## rhombohedral LiNi<sub>12</sub>O<sub>13</sub> [R-3m]
ML-r2SCAN results
unsigned degree of spin polarisation at E<sub>F</sub>: 28.2 %